These calculated values have been blurred a little, so none is exact

When the nearest-neighbour configuration of Ti at a site normally held by Al and one Zn atom in place of a host Al atom in α-Al2O3 is calculated with approximate HSE06, the charge-conserving binding energy for Ti_Al(0) + Zn_Al(-1) → Ti_Al–Zn_Al(-1) is 0.34 eV.
We ran approximate HSE06 on S on N's site next to Y on Al's site in wurtzite AlN in P63mc and found that its binding energy (attraction positive) for S_N(0) + Y_Al(0) → S_N–Y_Al(0) is -0.01 eV.
When substitutional Be on the Ga site with substitutional Mn on the Ga site as its nearest neighbour in wurtzite GaN in P63mc is calculated with approximate HSE06, the binding energy when E_F lies at the valence band's top is 0.7 eV.
When Al on Zr's site next to Ca on Zr's site in monoclinic ZrO2 is calculated with approximate HSE06, the pair binding energy (Al_Zr(-1) + Ca_Zr(-2) → Al_Zr–Ca_Zr(-3)) is 0.06 eV.
When the Sc_Hf-H_i complex in polar orthorhombic HfO2 is calculated with approximate HSE06, the fixed-charge binding energy (q = +1) is 0 eV.
We ran approximate HSE06 on the nearest-neighbour pair of In substituting for Si and the Li_i defect in Si-I and found that its complex binding energy with E_F at the conduction band's bottom is 0.9 eV.